# Predictions of a model fitted to DFT for known or invented materials

| compound | method | remark | electron barrier [eV] |
|---|---|---|---|
| yttrium orthosilicate (11-1) with a holmium(10-10) overlayer | ML-r2SCAN+rVV10 with HSE06 band edges | this method failed a lab check; 4f levels left out | 1.3 |
| calcium oxide (100) with an YRh$_{2}$(100) overlayer | ML-r2SCAN+rVV10 with HSE06 band edges | this method failed a lab check | 1.8 |
| copper scandium oxide (11-20) with a diyttrium carbide (0001) overlayer | ML-r2SCAN+rVV10 with HSE06 band edges | this method failed a lab check | 1.1 |
| Si$_{2}$CN$_{4}$(100) with a ScPd$_{3}$(100) overlayer | ML-r2SCAN+rVV10 with HSE06 band edges | this method failed a lab check | 3.1 |
| aluminum phosphide (111)A with a trinickel phosphide (100) overlayer | ML-r2SCAN+rVV10 with HSE06 band edges | this method failed a lab check | 0.9 |
| Pm-3m ThTe(111) on P3m1 CuScS2(11-20) | ML-r2SCAN+rVV10 with HSE06 band edges | this method failed a lab check | 0.4 |
| cubic carbon(110) with a NdCd(110) overlayer | ML-r2SCAN+rVV10 with HSE06 band edges | this method failed a lab check; 4f levels left out | 4.3 |
| Pm-3m VRh3(100) on P63/mmc MoSe2(0001) | ML-r2SCAN+rVV10 with HSE06 band edges | this method failed a lab check | 0.6 |
| Na$_{3}$AgO$_{2}$(110) with a MgAu(110) overlayer | ML-r2SCAN+rVV10 with HSE06 band edges | this method failed a lab check | 0.7 |
| cesium lead fluoride (100) with a SrPd$_{5}$(0001) overlayer | ML-r2SCAN+rVV10 with HSE06 band edges | this method failed a lab check | 1.8 |
| RbPrSe$_{2}$(10-14) with a gold(100) overlayer | ML-r2SCAN+rVV10 with HSE06 band edges | this method failed a lab check; 4f levels left out | 0.9 |
| tetragonal zirconia(101) with a TaRu(110) overlayer | ML-r2SCAN+rVV10 with HSE06 band edges | this method failed a lab check | 1.4 |
| AlInN$_{2}$(100) [wurtzite (11-20)] with a zirconium dihydride (101) overlayer | ML-r2SCAN+rVV10 with HSE06 band edges | this method failed a lab check | 0.4 |
| Pm-3m LaB6(111) on Fm-3m MgS(100) | ML-r2SCAN+rVV10 with HSE06 band edges | this method failed a lab check | 1.5 |
| Sr$_{4}$As$_{2}$O(001) with a trimolybdenum silicide (110) overlayer | ML-r2SCAN+rVV10 with HSE06 band edges | this method failed a lab check | 0.2 |
| hexagonal silicon nitride (10-10) with an YGa$_{2}$(0001) overlayer | ML-r2SCAN+rVV10 with HSE06 band edges | this method failed a lab check | 3.1 |